Machine-learning estimates, not calculations

At the estimated r2SCAN+rVV10 level, Fd-3m TiW(110) [bcc (110)] on F-43m ErNiSb(110) (remark: this method failed a lab check: work of separation) shows a work of separation W_sep of 3.46 J m⁻².
According to estimated r2SCAN+rVV10, YCo5(0001) on Cu2O(110) (remark: this method failed a lab check: work of separation) has a work of separation W_sep of 2.43 J m⁻².
At the estimated r2SCAN+rVV10 level, Ti3InN(100) on MgGeP2(101) (remark: this method failed a lab check: work of separation) shows a work of separation W_sep of 2.6 J m⁻².
At the estimated r2SCAN+rVV10 level, I-4 ZnIn2Se4(001) on P212121 BaSiO3(001) shows a work of separation W_sep of 0.75 J m⁻².
At the estimated r2SCAN+rVV10 level, C2/m Nb6C5(110) on P-6m2 WC(10-11) shows a work of separation W_sep of 3.8 J m⁻².
At the estimated r2SCAN+rVV10 level, Cu3TaSe4(110) on Na2S(110) shows a work of separation W_sep of 0.78 J m⁻².
According to estimated r2SCAN+rVV10, Fm-3m HfN(100) on I-4 Cu2ZnSnSe4(100) (remark: this method failed a lab check: work of separation) has a work of separation W_sep of 1.55 J m⁻².
At the estimated r2SCAN+rVV10 level, Al3Sc(111) on TaN-ended Ta2N(−12−11) (ε-Fe2N structure) (remark: this method has passed no lab check, and failed one on pairs that react) shows a work of separation W_sep of 3.09 J m⁻².
According to estimated r2SCAN+rVV10, CdF2(110) on Bi2MoO6(120) has a work of separation W_sep of 1.03 J m⁻².
According to estimated r2SCAN+rVV10, an Os(0001) coating on YPO4(100) (remark: this method failed a lab check: a work of adhesion's change between two substrates) has a work of separation W_sep of 0.85 J m⁻².
According to estimated r2SCAN+rVV10, Ta(111) on BeTe(100) (remark: this method failed a lab check: work of separation) has a work of separation W_sep of 2.59 J m⁻².
According to estimated r2SCAN+rVV10, Pm-3m ZrRu(110) on P31c Si3N4(10-10) (remark: this method failed a lab check: work of separation) has a work of separation W_sep of 3.55 J m⁻².
According to estimated r2SCAN+rVV10, P-6m2 WC(10-10) on P6/mmm NbAu2(10-10) has a work of separation W_sep of 5.38 J m⁻².
According to estimated r2SCAN+rVV10, Cs2GeF6(111) on ThO2(111) has a work of separation W_sep of 0.19 J m⁻².
According to estimated r2SCAN+rVV10, NbB2(0001) on AlP(110) (remark: this method failed a lab check: work of separation) has a work of separation W_sep of 3.09 J m⁻².
According to estimated r2SCAN+rVV10, ZrSi2(010) on CoAl(110) has a work of separation W_sep of 3.94 J m⁻².